These calculated values have been blurred a little, so none is exact

{"compound": "α-quartz GeO2", "space_group": "P3121", "system": "Al on Ge's site next to a vacancy of O", "method": "approximate HSE", "binding energy for (Al_Ge–v_O)^{0} from Al_Ge^{-} + v_O^{+} (energy released on pairing) [eV]": 1.67}
{"compound": "diamond-cubic carbon", "system": "O interstitial migration, neutral charge state", "method": "approximate HSE", "E_m (3D) [eV]": 2.79}
{"compound": "β-Ga2O3", "space_group": "C2/m", "system": "C on O's site next to Zr on Ga's site", "method": "approximate HSE", "remark": "C_O–Zr_Ga(+5) has rearranged away from the named sites; C_O–Zr_Ga(+5) may not be converged", "binding energy for (C_O–Zr_Ga)^{5+} from C_O^{4+} + Zr_Ga^{+} (energy released on pairing) [eV]": -1.56}
{"compound": "bixbyite indium(III) oxide", "space_group": "Ia-3", "system": "Ga substituting for In adjacent to C substituting for O", "method": "approximate HSE", "binding energy for (C_O–Ga_In)^{2+} from C_O^{2+} + Ga_In^{0} (energy released on pairing) [eV]": 1.38}
{"compound": "monoclinic HfO2", "space_group": "P21/c", "system": "Ba on Hf's site next to Ta on Hf's site", "method": "approximate HSE", "remark": "the host may rearrange around Ba_Hf–Ta_Hf(+2); a lower state of Ba_Hf–Ta_Hf(+2) may be missing; the host may rearrange around Ba_Hf–Ta_Hf(+1)", "(2+/+) thermodynamic transition level above the valence band edge [eV]": 0.4}
{"compound": "4H-SiC", "space_group": "P63mc", "system": "P on C's site next to vanadium (V, which isn't a vacancy) on Si's site", "method": "approximate HSE", "binding energy for (P_C–vanadium_Si)^{2+} from P_C^{+} + vanadium_Si^{+} (energy released on pairing) [eV]": -0.02}
{"compound": "monoclinic IGZO", "space_group": "P2/m", "system": "Zn-on-Ga antisite defect adjacent to Sn substituting for In, ordered alloy", "method": "approximate HSE", "binding energy for (Sn_In–Zn_Ga)^{+} from Sn_In^{+} + Zn_Ga^{0} (energy released on pairing) [eV]": -0.21}
{"compound": "corundum (aluminum oxide)", "system": "Cl substituting for O adjacent to C substituting for Al", "method": "approximate HSE", "remark": "C_Al–Cl_O can rearrange into a lower defect", "binding energy for Fermi energy at mid-gap (energy released on pairing) [eV]": 1.12}
{"compound": "TiO2", "space_group": "I41/amd", "system": "Ru migration by the interstitial mechanism, anatase, charge +2", "method": "approximate r²SCAN", "E_m (3D) [eV]": 1.99}
{"compound": "wurtzite AlN", "space_group": "P63mc", "system": "Ca on Al's site next to Li on Al's site", "method": "approximate HSE", "binding energy for (Ca_Al–Li_Al)^{3-} from Ca_Al^{-} + Li_Al^{2-} (energy released on pairing) [eV]": -1.28}
{"compound": "wurtzite BeO", "space_group": "P63mc", "system": "Be vacancy", "method": "approximate HSE", "(+/0) thermodynamic transition level above the valence band edge [eV]": 0.83}
{"compound": "hexagonal boron nitride", "system": "B vacancy defect adjacent to a N-on-B antisite defect", "method": "approximate HSE", "remark": "N_B–v_B(+3) can rearrange into a lower defect; a lower state of N_B–v_B(+3) may be missing; N_B–v_B(+3) may not be converged; N_B–v_B(+2) may not be converged", "(3+/2+) thermodynamic transition level above the valence band edge [eV]": 0.09}
{"compound": "monoclinic HZO", "space_group": "Pc", "system": "Si substituting for Hf adjacent to Mg substituting for Hf, ordered alloy", "method": "approximate HSE", "remark": "the host may rearrange around Mg_Hf–Si_Hf(0)", "(0/2-) thermodynamic transition level above the valence band edge [eV]": 1.96}
{"compound": "Si", "space_group": "Fd-3m", "system": "Te migration by the vacancy mechanism, diamond-cubic, on Si's site, paired with a vacancy of Si, charge 0, unpaired electrons: 2", "method": "approximate HSE", "remark": "If the spin changes on the way, to 0 unpaired electrons, the barrier in r2SCAN could be as low as 1.95 eV; If the spin changes on the way, to 0 unpaired electrons, the barrier in HSE06 could be as low as 1.97 eV", "E_m (3D) [eV]": 2.46}
{"compound": "wurtzite gallium(III) nitride", "system": "Zn substituting for Ga adjacent to F substituting for N", "method": "approximate HSE", "binding energy for neutral pair from neutral constituents (energy released on pairing) [eV]": 3.75}
{"compound": "zinc-blende GaAs", "space_group": "F-43m", "system": "Cu on Ga's site next to In on Ga's site", "method": "approximate HSE", "binding energy for (Cu_Ga–In_Ga)^{2-} from Cu_Ga^{2-} + In_Ga^{0} (energy released on pairing) [eV]": -0.15}